# Machine-learning estimates for real and hypothetical materials

Q: What does ML-r²SCAN shifted to the HSE06 gap + SOC give for monoclinic Ba4AsI5 (C2/m)?
A: The long-wavelength index of refraction is 2.04.

Task: estimate the ML-r²SCAN shifted to the HSE06 gap + SOC result for monoclinic rubidium potassium thallium iodide Rb2KTlI4 (P2/m).
Answer: long-wavelength index of refraction 1.86

Task: estimate the ML-r²SCAN shifted to the HSE06 gap result for CsSrPO4 (Pnma).
Answer: long-wavelength index of refraction 1.67

Task: estimate the ML-r²SCAN+rVV10 shifted to the HSE06 gap result for monoclinic mercury hafnium selenide HgHfSe3 (P21/m).
Answer: long-wavelength index of refraction 3.04

Q: What does ML-r²SCAN+rVV10 shifted to the HSE06 gap give for U6H10F6N2Si (P2/c)?
A: The long-wavelength index of refraction is 2.55.

Q: What does ML-r²SCAN+U shifted to the HSE06 gap give for rhombohedral Ga2NiGeO6 (R3)?
A: The long-wavelength index of refraction is 1.95.

Task: estimate the ML-r²SCAN shifted to the HSE06 gap result for hexagonal neodymium yttrium indium oxide Nd2YIn3O9 (P63cm).
Answer: long-wavelength index of refraction 1.96

Task: estimate the ML-r²SCAN+U shifted to the HSE06 gap result for tetragonal potassium cerium molybdenum oxide KCeMo2O8 (I-4).
Answer: long-wavelength index of refraction 2.01

Task: estimate the ML-r²SCAN shifted to the HSE06 gap result for cubic Cs2BeFeC6N6 (Fm-3m).
Answer: long-wavelength index of refraction 1.71

Task: estimate the ML-r²SCAN shifted to the HSE06 gap result for Ba5As3O12Cl (P63/m).
Answer: long-wavelength index of refraction 1.74

Task: estimate the ML-r²SCAN shifted to the HSE06 gap result for monoclinic Sr4NaB10O18ClF2 (P21/c).
Answer: long-wavelength index of refraction 1.61

Task: estimate the ML-r²SCAN+rVV10 shifted to the HSE06 gap result for monoclinic rubidium lithium zirconium selenide RbLiZrSe3 (P21/m).
Answer: long-wavelength index of refraction 2.51

Q: What does ML-r²SCAN+U shifted to the HSE06 gap give for monoclinic cadmium ruthenium oxide CdRu2O6 (C2/m)?
A: The long-wavelength index of refraction is 2.90.

Q: What does ML-r²SCAN shifted to the HSE06 gap give for monoclinic Ca2TeO5 (C2)?
A: The long-wavelength index of refraction is 1.78.

Task: estimate the ML-r²SCAN+rVV10 shifted to the HSE06 gap result for triclinic C12H10ClFBr2O2 (P-1).
Answer: long-wavelength index of refraction 1.77

Task: estimate the ML-r²SCAN shifted to the HSE06 gap result for monoclinic barium sodium aluminum oxide Ba2Na3AlO5 (C2).
Answer: long-wavelength index of refraction 1.75

Q: What does ML-r²SCAN+rVV10 shifted to the HSE06 gap give for triclinic C12H16CdN6O2S2 (P-1)?
A: The long-wavelength index of refraction is 1.79.

Task: estimate the ML-r²SCAN shifted to the HSE06 gap result for orthorhombic rubidium lithium actinium sulfide RbLiAc2S4 (Cmcm).
Answer: long-wavelength index of refraction 2.12

Q: What does ML-r²SCAN shifted to the HSE06 gap give for trigonal PtRb6Ge2S8 (P-3)?
A: The long-wavelength index of refraction is 2.00.

Task: estimate the ML-r²SCAN shifted to the HSE06 gap result for triclinic HfH11C8SN3O6 (P-1).
Answer: long-wavelength index of refraction 1.75

Q: What does ML-r²SCAN+rVV10 shifted to the HSE06 gap give for trigonal AlLiNa2Cs3Sb3 (P-3)?
A: The long-wavelength index of refraction is 2.64.

Task: estimate the ML-r²SCAN shifted to the HSE06 gap result for hexagonal Ce2N3H (P-62c).
Answer: long-wavelength index of refraction 3.06

Task: estimate the ML-r²SCAN shifted to the HSE06 gap result for monoclinic Ag7Ga8Zn8KF48 (P21).
Answer: long-wavelength index of refraction 1.508

Q: What does ML-r²SCAN shifted to the HSE06 gap give for trigonal Bi4PrBO9 (P-31m)?
A: The long-wavelength index of refraction is 2.30.

Task: estimate the ML-r²SCAN+U shifted to the HSE06 gap result for BaCa2Mn3O9 (P-1).
Answer: long-wavelength index of refraction 2.48

Task: estimate the ML-r²SCAN+rVV10 shifted to the HSE06 gap result for tetragonal Nb3O10As (P-4m2).
Answer: long-wavelength index of refraction 2.10

Task: estimate the ML-r²SCAN shifted to the HSE06 gap result for cubic magnesium zinc palladium fluoride Mg3Zn2Pd5F30 (Fm-3m).
Answer: long-wavelength index of refraction 1.67

Q: What does ML-r²SCAN+rVV10 shifted to the HSE06 gap give for Rb8OBr3Cl3 (Pmma)?
A: The long-wavelength index of refraction is 1.562.

Task: estimate the ML-r²SCAN shifted to the HSE06 gap result for CsTbMo2O8 (P2/c).
Answer: long-wavelength index of refraction 1.94

Task: estimate the ML-r²SCAN shifted to the HSE06 gap result for AgTcO4 (I41/amd).
Answer: long-wavelength index of refraction 2.32

Task: estimate the ML-r²SCAN+U shifted to the HSE06 gap result for Na2CuBO4 (P2/m).
Answer: long-wavelength index of refraction 2.03

Q: What does ML-r²SCAN+rVV10 shifted to the HSE06 gap give for Rb2CdZr2Se6 (C2/m)?
A: The long-wavelength index of refraction is 2.59.